Task: estimate the ML-r²SCAN+rVV10 result for TiN(001) on PdCoO2(01−12) (delafossite structure) (remark: this method failed a lab check).
Answer: work of separation W_sep 2.10 J/m²

Q: What does ML-r²SCAN+rVV10 give for NiAl(110) deposited on Si-terminated La2SiO5(010) (X1 oxyorthosilicate type) (remark: this method failed a lab check)?
A: The work of separation W_sep is 0.92 J/m².

Task: estimate the ML-r²SCAN+rVV10 result for Al(001) deposited on LaPO4(001) (monazite type) (remark: this method failed a lab check).
Answer: work of separation W_sep 0.63 J/m²

Q: What does ML-r²SCAN+rVV10 give for Rh(111) on Pt2Si(112) (ThH2 structure) (remark: this method failed a lab check)?
A: The work of separation W_sep is 3.86 J/m².

Task: estimate the ML-r²SCAN+rVV10 result for Ni(001) deposited on Li3PO4(010) (lithiophosphate type) (remark: this method failed a lab check).
Answer: work of separation W_sep 0.80 J/m²

Q: What does ML-r²SCAN+rVV10 give for Zn(0001) deposited on Sc2Si2O7(110) (thortveitite type) (remark: this method failed a lab check)?
A: The work of separation W_sep is 0.46 J/m².

Q: What does ML-r²SCAN+rVV10 give for Na(110) deposited on HfSiO4(100) (zircon type) (remark: this method failed a lab check)?
A: The work of separation W_sep is 0.67 J/m².

Q: What does ML-r²SCAN+rVV10 give for Cu(111) on Pt2Si(112) (ThH2 structure) (remark: this method failed a lab check)?
A: The work of separation W_sep is 3.17 J/m².